Surrogate-model predictions

Formula; Symmetry; Case; Method; Remark; Result
β-Si3N4; -; C on N's site next to In on Si's site; surrogate HSE06; shallow levels aren't counted; ε(+2/+1) − E_V 0.34 eV
α-quartz SiO2; -; first-neighbour pair formed by C occupying one Si site and a single Re atom replacing Si; surrogate HSE06; shallow levels aren't counted; thermodynamic charge transition level (0/-1) from the valence band 5.9 eV
quartz-type GeO2; -; Li interstitial beside Nb in place of one Ge atom; estimated HSE06; shallow levels aren't counted; +1/0 level, VBM-referenced 4.22 eV
rutile SnO2; P42/mnm; Ge on Sn's site next to Zr on Sn's site; ML-predicted HSE06; shallow levels aren't counted; transition level above valence band (+1/0) 0.45 eV
alpha-Al2O3; -; chlorine substituting for oxygen next to interstitial carbon; surrogate HSE06; shallow levels aren't counted; +2/+1 level, VBM-referenced 3.43 eV
monoclinic HfO2; P21/c; Ta_Hf-Cr_i pair; estimated HSE06; shallow levels aren't counted; -1/-2 level relative to the VBM 5.39 eV
Hf0.5Zr0.5O2 in hafnia's polar orthorhombic form, with Hf and Zr in alternate (001) planes; -; nearest-neighbour pair of one Sb atom in place of a host Zr atom and a single Fe atom replacing Zr; ML-estimated HSE06; shallow levels aren't counted; (-3/-4) level measured from the valence band maximum 5.35 eV
zinc-blende CdTe; F-43m; first-neighbour pair formed by one Zr atom in place of a host Cd atom and a single Ba atom replacing Cd; ML-predicted HSE06; shallow levels aren't counted; transition level for +2/0 relative to the VBM 1.44 eV
diamond-cubic Ge; Fd-3m; nearest-neighbour pair of one Be atom in an interstitial position and one Ga atom in place of a host Ge atom; surrogate HSE06; shallow levels aren't counted; thermodynamic +1/-1 level above the valence band 0.7 eV
4H-SiC; -; Pd on the C sublattice next to the Si_C substitutional defect; surrogate HSE06; shallow levels aren't counted; thermodynamic charge transition level (-1/-2) from the valence band 2.92 eV
bixbyite In2O3; Ia-3; Hf on In's site next to Re on In's site; ML-HSE06; shallow levels aren't counted; transition level above valence band (+5/+4) 0.95 eV
monoclinic ZrO2; P21/c; complex of a single Sn atom replacing Zr and Al occupying one Zr site at nearest-neighbour separation; ML-predicted HSE06; shallow levels aren't counted; -1/-3 level relative to the VBM 4.21 eV
wurtzite ZnO; P63mc; Ag on Zn's site next to Fe on Zn's site; ML-estimated HSE06; shallow levels aren't counted; transition level above valence band (+1/0) 0.85 eV
orthorhombic Si2N2O; -; single Ba atom replacing Si adjacent to Ga at a site normally held by Si; ML-HSE06; shallow levels aren't counted; +2/+1 level, VBM-referenced 0 eV
wurtzite GaN; -; lithium replacing a gallium atom paired with yttrium at a gallium site; ML-predicted HSE06; shallow levels aren't counted; ε(0/-1) referenced to the valence band edge 0.7 eV
β-Ga2O3; C2/m; tantalum at a gallium site next to a Cr_i interstitial; estimated HSE06; shallow levels aren't counted; thermodynamic charge transition level (+1/0) from the valence band 3.75 eV